Surrogate-model predictions

Calculations on La on Hf's site next to P on Hf's site in monoclinic HfO2 in P21/c with ML-HSE yield a binding energy (energy released on pairing) for neutral pair from neutral constituents of 4.4 eV.